ML-HSE06 + spin-orbit coupling gives the InGaN (In fraction 0.25)–ZnO heterointerface, strained to GaN (0001) (remark: this method failed a lab check) a conduction-band edge of the second layer above that of the first layer of 0.30 eV.

ML-r²SCAN gives tetragonal GaZr9 (P4/mmm, tetragonal) an estimated Eg of 0.00 eV.

ML-r²SCAN predicts that the (10-12) facet of trigonal Cr2N3Y (P-3m1, trigonal) has a *H2O adsorption energy ΔE from r2SCAN of -0.92 eV.

ML-r²SCAN gives amorphous Co80B18Ni2 (remark: a learned potential made the glass) a density of 8.46 g/cm^3.

ML-GGA-PBEsol gives monoclinic AuCrSr4 (P2/m, monoclinic) a resistivity ρ at 300 K of 48 μΩ·cm.

ML-r²SCAN+rVV10 predicts that cubic MgS(100)/orthorhombic SrCO3(101) (remark: this method failed a lab check) has a work of separation W_sep of 0.56 J m-2.

ML-r²SCAN with HSE06's shift gives amorphous Si86B12Al2 oxide (remark: a learned potential made the glass; this method failed a lab check) an estimated Tauc gap of 8.11 eV.

ML-r²SCAN+rVV10 gives Ti(0001) in contact with ZrO2(001) (baddeleyite type) (remark: this method failed a lab check) a work of separation W_sep of 3.09 J m-2.

ML-r²SCAN predicts that tetragonal Ga2Pd8Te (I4/mmm, tetragonal) has an estimated Eg of 0.00 eV.

ML-r²SCAN with HSE06 band edges predicts that the CoGa/AlN(0001) metal-semiconductor junction (remark: this method failed a lab check) has an n-type Schottky barrier of 2.47 eV.

ML-r²SCAN+D3 predicts that a-As19Ga12Se58Te11 (remark: a learned potential made the glass) has an estimated band gap Eg excluding band-tail states of 1.38 eV.

ML-r²SCAN predicts that Tl2GeS3 (Cmc21) has an E_f of -0.48 eV atom⁻¹.

ML-r²SCAN+rVV10 gives amorphous C38Si18H44 at 1.773 g/cm³ (remark: a learned potential made the glass) an elastic modulus (E) of 82 GPa.

ML-DFT-LDA gives tetragonal C8Nb5Ta2Ti2 (I4/mmm, tetragonal) a K0 of 316 GPa.

ML-r²SCAN+rVV10 predicts that P-4m2 AlGaAs2(100) [zincblende (110)] on Cmce LaOS(111), fit 2 (remark: this method failed a lab check) has a work of separation W_sep of 0.77 J m-2.

ML-r²SCAN gives the (001) facet of tetragonal BaGaGeO3ScSr (P4/nmm, tetragonal) a work function φ of 1.34 eV.